According to ML-DFT (r2SCAN), the (3 0 1) face of monoclinic Mg8Zr3W9N19 [C2/m] has a surface energy per unit area of 2.05 J/m².